Rough figures, taken from calculations and perturbed at random

HfO2 (Pca21), Si on Hf's site next to a vacancy of O / approximate hybrid DFT (HSE06) / association energy for Si_Hf′′ + Va_O× ⇌ (Si_Hf-Va_O)′′ (> 0 is attractive): 1.51 eV